Estimated by a model fitted to DFT

fcc Cu (110)/cubic Ti2C (100) was studied in surrogate r2SCAN+rVV10, where its work of separation equals 3.23 J m-2. P6/mmm AlB2(0001) on Cmcm YGe(010) was studied in surrogate r2SCAN+rVV10, where its work of separation equals 2.66 J m-2. monoclinic Ni3Sn4 (001)/cubic CsHgF3 (100) was studied in surrogate r2SCAN+rVV10 (remark: this method failed a lab check: work of separation), where its work of separation equals 1.68 J m-2. Within surrogate r2SCAN+rVV10, cubic HoTe (100)/cubic Mo3Si (100) is found to have a work of separation of 2.09 J m-2. Within surrogate r2SCAN+rVV10, hexagonal Ni3N (0001)/trigonal Ag2BaS2 (0001) (remark: this method failed a lab check: work of separation) is found to have a work of separation of 1.58 J m-2. Within surrogate r2SCAN+rVV10, rhombohedral AlF3 (01-12)/orthorhombic Ag2GeO3 (010) is found to have a work of separation of 1.02 J m-2. Within surrogate r2SCAN+rVV10, hexagonal Hf3Al3C5 (0001)/cubic TaIr3 (111) is found to have a work of separation of 4.8 J m-2. Within surrogate r2SCAN+rVV10, cubic TmAu (110)/orthorhombic Co2Si (001) is found to have a work of separation of 3.52 J m-2. Pnma Fe3C(110) on Pm-3m NiAl(110) was studied in surrogate r2SCAN+rVV10, where its work of separation equals 3.24 J m-2. Within surrogate r2SCAN+rVV10, face-centered cubic Ag (111)/monoclinic AlNbO4 (110) (remark: this method failed a lab check: work of separation) is found to have a work of separation of 0.68 J m-2. tetragonal Ta2B (001)/ilmenite-type CaSnO3 (01-12) was studied in surrogate r2SCAN+rVV10 (remark: this method failed a lab check: work of separation), where its work of separation equals 2.8 J m-2. Within surrogate r2SCAN+rVV10, β′-TaRu (101)/hexagonal Hf5Si3 (10-10) is found to have a work of separation of 4.68 J m-2.